Surrogate-model predictions

hexagonal ZnS (10-10) with a cubic Nb3Pt (111) overlayer by ML-estimated r²SCAN+rVV10 (remark: this method failed a lab check: work of separation) → work of separation (WoS) 2.47 J/m2